Rough figures, taken from calculations and perturbed at random

approximate DFT-HSE06 run on zinc-blende CdTe, diffusion of cadmium-site copper via cadmium vacancies, triply negative (remark: The guest and the vacancy have formal charges of one sign, so they may repel, and be kept together only by the definition) finished: migration barrier in all three dimensions = 0.52 eV
approximate DFT-r2SCAN run on polar orthorhombic HfO2, arsenic interstitial migration, net charge +5 finished: migration barrier E_m in the [0 0 1] direction = 2.41 eV
approximate DFT-r2SCAN run on rutile GeO2, sulfur interstitial migration, net charge 0 finished: migration barrier E_m in the [0 0 1] direction = 1.04 eV
approximate DFT-r2SCAN run on fluorite-type CaF2, titanium interstitial migration, doubly positive, unpaired electrons: 2 finished: migration barrier in all three dimensions = 3.85 eV
approximate DFT-r2SCAN run on zinc-blende BN, gold interstitial migration, singly negative finished: migration barrier in all three dimensions = 5.26 eV
approximate DFT-r2SCAN run on AlN in P63mc, La migration by the vacancy mechanism, wurtzite, on Al's site, paired with a vacancy of Al, charge -3 finished: migration energy in the (0 0 1) plane = 3.63 eV
approximate DFT-HSE06 run on ZrSiO4 in I41/amd, Ar migration by the interstitial mechanism, zircon-type, charge 0 (remark: In r2SCAN a form with the displaced host atom further from the guest, or the host further rearranged, lies up to 0.2 eV below the lowest compact form) finished: migration barrier E_m in the [0 0 1] direction = 0.73 eV
approximate DFT-r2SCAN run on orthorhombic Si2N2O, chlorine interstitial migration, singly negative finished: migration barrier E_m in the [0 0 1] direction = 0.61 eV